Mn3In2P3S12 [P1]
functional: ML-r2SCAN+rVV10
enthalpy of formation: -0.64 eV atom⁻¹

Na-doped Al at 700 K
functional: ML-r2SCAN meta-GGA
free energy of solute segregation to grain boundaries: -0.77 eV

amorphous Te-Se-Ge-Si (19 at.% Se, 15 at.% Ge and 9 at.% Si, balance Te)
functional: ML-HSE06 hybrid DFT
remark: a learned potential made the glass
estimated bandgap energy with band tails omitted: 1.52 eV

Sn<sub>2</sub>AuSi [No. 123], (1 1 1) slab
functional: ML-r2SCAN meta-GGA
specific surface energy: 0.39 J/m^2